crystal & symmetry & system & functional & remark & result \\
\hline
Sc4Si2C & I4/mmm & - & ML-r2SCAN & - & intraband plasma frequency 1.26 eV \\
K$_{7}$Rb$_{7}$TaSbS$_{12}$O$_{48}$(1 $\bar{1}$ 1) & P$\bar{1}$, #2 & - & ML-r2SCAN & - & IP 6.24 eV \\
Ba$_{5}$MgO$_{6}$ & C2/m, #12 & vacancy on the Ba sublattice, Δμ at the growth limit of lowest defect ΔH$_{f}$ & ML-r2SCAN with HSE06 band edges & further charges may be stable & formation energy with the Fermi level at midgap -0.13 eV \\
TlGdSe$_{2}$ & Fd$\bar{3}$m, #227 & - & ML-r2SCAN & - & bulk elastic modulus 44.2 GPa \\
Rh(001) on a CaTiO$_{3}$(001) (orthorhombic perovskite type) substrate & - & - & ML-r2SCAN+rVV10 with HSE06 band edges & - & n-type Schottky barrier height 0.55 eV \\
Ba6Fe2MnHfMo2O18 & Immm & - & ML-r2SCAN & - & shear modulus G 81 GPa \\
amorphous Si67Hf25La8 oxynitride with 50% N & - & - & ML-r2SCAN & a learned potential made the glass & static dielectric constant 11.6 \\
Cs2BaCaSn2Pd4 & P-6m2 & - & ML-r2SCAN & - & estimated band gap 0.00 eV \\
K$_{7}$Y$_{2}$Si$_{3}$IO$_{16}$ & Fdd2, #43 & - & ML-r2SCAN & without LO-TO splitting & maximum zone-center phonon frequency (no LO-TO splitting) 1019 1/cm \\
amorphous SiO$_{2}$/HfO$_{2}$ with a mixed-oxide dipole layer (75% Ac, 25% Ta) & - & - & ML-r2SCAN & a learned potential made the glass; this method failed a lab check; the HfO2 is largely crystalline & threshold-voltage change (ΔV$_{TH}$) -0.496 V \\
Mn2B & I4/mcm & (211) surface & ML-RPBE & - & S adsorption energy (RPBE) -2.13 eV \\
La$_{3}$CuF$_{3}$ & Cmcm, #63 & - & ML-r2SCAN & - & intraband plasma frequency 2.38 eV \\
amorphous SiO$_{2}$/HfO$_{2}$ with a mixed-oxide dipole layer (50% Ac, 50% P) & - & - & ML-r2SCAN & a learned potential made the glass; this method failed a lab check; the HfO2 is largely crystalline & threshold-voltage change (ΔV$_{TH}$) -0.501 V \\
VB$_{2}$(10$\bar{1}$1) (P6/mmm)/Cu$_{3}$Ge(100) (Pmmn) junction & - & - & ML-r2SCAN+rVV10 & this method failed a lab check & interfacial work of separation 2.59 J/m2 \\
Sr9ZnIn9Ge6Au2 & Ima2 & (211) surface & ML-r2SCAN & - & work function φ 3.30 eV \\
Ag$_{5}$Sn$_{3}$ & P2/c, #13 & neutral vacancy on the Ag sublattice, Ag-rich & ML-r2SCAN & - & formation enthalpy 0.25 eV \\
MgFe2S4 & Fd-3m & at 300 K & ML-r2SCAN & - & lattice thermal conductivity without isotope scattering 5.7 W/m·K \\
In0.25Al0.75As/Al0.25Ga0.75As on AlAs0.5625Sb0.4375(110) & - & - & ML-HSE06 with spin–orbit coupling & this method failed a lab check & valence band offset ΔE$_{v}$ (positive if lower in the second layer) -0.33 eV \\
melt-quenched amorphous Al$_{0.78}$Ca$_{0.14}$P$_{0.08}$O$_{1.51}$ & - & - & ML-r2SCAN+rVV10 & a learned potential made the glass & formation energy per atom (E$_{form}$) -3.20 eV per atom \\
monolayer ZrNCl on VN(100) & - & - & ML-r2SCAN+rVV10 with HSE06 band edges & this method failed a lab check & n-type Schottky barrier height 0.09 eV \\
Ca$_{3}$Gd$_{6}$P$_{4}$O$_{28}$ & P2$_{1}$, #4 & - & ML-r2SCAN & - & bulk elastic modulus 93 GPa \\
MnTcBr$_{6}$ & C2/m, #12 & - & ML-r2SCAN+rVV10 & - & enthalpy of formation -0.82 eV per atom \\
AlTaO$_{4}$ & C2/m, #12 & Ti-for-Al substitution & ML-DD-RSH-CAM & further charges may be stable & (0/−1) defect level above the top of the valence band 6.46 eV \\
CaSnO3/SrSn0.75Ti0.25O3 on Ba0.5Pb0.5TiO3(001) & - & - & an ML model of a dielectric-dependent hybrid with spin–orbit coupling & this method failed a lab check & conduction band offset ΔE$_{c}$ (positive if lower in the first layer) 0.68 eV \\
LiMg$_{6}$ScO$_{8}$ & C2/c, #15 & - & ML-r2SCAN & - & r2SCAN high-frequency relative permittivity 3.24 \\
Cd$_{7}$AlP$_{16}$ & P1, #1 & Si-for-Cd substitution & ML-r2SCAN with HSE06 band edges & further charges may be stable & (+1/0) defect level above the top of the valence band 0.97 eV \\
AlGa$_{2}$SiS$_{7}$ & P$\bar{1}$, #2 & - & ML-r2SCAN+rVV10 & - & hole eff. mass 2.99 m₀ \\
La2Pt4InGe3 & P-4m2 & - & ML-r2SCAN & - & estimated band gap 0.00 eV \\
NiAl(110) on PbWO4(101) (scheelite structure) & - & - & ML-r2SCAN+rVV10 with HSE06 band edges & - & n-type Schottky barrier height 1.74 eV \\
AcLaO$_{3}$ & P6$_{3}$cm, #185 & - & ML-r2SCAN & - & mean linear CTE at 300 K 7.6 ×10⁻⁶ K⁻¹ \\
Y$_{6}$GaSi$_{2}$(1 1 2) & Immm, #71 & - & an ML model of the study of adsorption in HSE06 (starting from r2SCAN's structures) & - & ΔE_N* (HSE06) -2.83 eV \\
Y$_{4}$Ir$_{2}$Pd & R$\bar{3}$m, #166 & - & ML-r2SCAN & - & intraband plasma frequency 4.04 eV \\